Estimated by a model fitted to DFT

Within ML-predicted HSE06, Hf on C's site next to Si on C's site in 4H-SiC (space group P63mc) (remark: shallow levels aren't counted) is found to have a transition level above valence band (+1/0) of 1.72 eV. Within surrogate HSE06, gallium-site silicon adjacent to arsenic-site tellurium in zinc-blende GaAs (space group F-43m, #216) (remark: shallow levels aren't counted) is found to have a transition level above valence band (+2/0) of 1.22 eV.